| compound | symmetry | system | functional | result |
|---|---|---|---|---|
| calcium nickel tin germanide (Ca12Ni4Sn3Ge9) | Imm2 | - | ML-DFT-r2SCAN | formation energy per atom -0.65 eV per atom |
| (01-1)-oriented BiSr2PO6 surface | P-1 | from the bulk band edges | ML-DFT-HSE06 | E_vac − E_VBM 5.65 eV |
| (001)-oriented Sr3Ir8Ge7Mg surface | Amm2 | - | ML-RPBE | E_ad of S using RPBE -1.33 eV |
| CaLa6TaCo3Cu2 | P4mm | (103) surface | ML-DFT-r2SCAN | hydrogen adsorption energy calculated with the r²SCAN functional -0.91 eV |
| intermetallic YZr2Cu | Immm | - | ML-DFT-r2SCAN | estimated band-gap energy 0.00 eV |
| europium tantalum oxide (Eu15TaO24) | R-3m | - | ML-DFT-r2SCAN | shear modulus 59 GPa |
| film of rhombohedral RbLuS2(10-14) on orthorhombic Si2N2O(010) | - | - | ML-r2SCAN+rVV10 with HSE06 band edges | valence band offset ΔE_v (positive if lower in Si2N2O) 0.88 eV |
| potassium sodium cadmium telluride (KNaCdTe5) | I4/mcm | - | ML-r2SCAN+rVV10 | bulk modulus K 24.3 GPa |
| In7AlAs8 | P21212 | - | ML-r2SCAN+rVV10 | average electron effective mass 0.051 mₑ |
| cesium tin oxide (Cs3SnO3) | C2/m | - | ML-r2SCAN+rVV10 | effective mass of holes 1.68 mₑ |
| SrCuMn2S4 | Cmcm | - | ML-DFT-r2SCAN | estimated band-gap energy 0.00 eV |
| (0001)-oriented Cd3PAt2 surface | P-3m1 | - | ML-r2SCAN+rVV10 | E_vac − E_VBM 4.97 eV |